Estimates from a network trained on simulations for possibly hypothetical materials (not calculations).

compound; symmetry; theory; elastic stiffness C13 [GPa]
orthorhombic Y15Cr6SnGePd; Ibam; ML-r²SCAN; 34
tetragonal TiZrSi2Se2; P4mm; ML-r²SCAN; 22
triclinic C14H20CuGa4O12Zn; P-1; ML-r2SCAN+rVV10; 16
tetragonal Bi4InCa2; I4/mmm; ML-r2SCAN+rVV10; 28
orthorhombic Pd7Y3Sb2; Cmmm; ML-r²SCAN; 95
Ca2NiIrY4; Amm2; ML-r²SCAN; 29
trigonal SnMnNiF6; P-31c; ML-r2SCAN+U; 64
monoclinic GeV2O7; P21; ML-r2SCAN+U; 25